ML-r2SCAN+U+rVV10 shifted to the HSE06 gap gives Ba1 Br6 Hf1 (space group C2/c) a predicted onset–gap separation (E_onset − E_gap) of 0.141 eV.
ML-r2SCAN gives Fe2 Li21 Ni7 Ta7 Zn14 (space group I222) an interband ε_2 at 5 eV of 4.99.
ML-r2SCAN predicts that Ag1 Pd6 Sn1 (space group P4/mmm) has a ħω_p (max) of 5.09 eV.
ML-r2SCAN gives Rh1 Ti2 Zn1 (space group P4/mmm) a transverse elastic wave velocity v_t of 2.58 km/s.
ML-r2SCAN+rVV10 predicts that Cu1 H1 Te1 (space group P-1) has a reflectance at 650 nm of 45.5 %.
ML-r2SCAN + SOC gives RbNaHo2O4 (space group P-6m2) a spin-splitting energy ΔE (VB) of 0.15 meV.
ML-r2SCAN+rVV10 with HSE06 band edges gives P63/mmc Be(10-10) on R-3m KPrTe2(10-14) (remark: this method failed a lab check; 4f levels left out) a hole barrier height of 1.03 eV.
ML-r2SCAN+rVV10 with HSE06 band edges gives Fm-3m Co2FeAl(110) on P-3m1 SrMg2As2(0001) (remark: this method failed a lab check) a hole barrier height of 1.24 eV.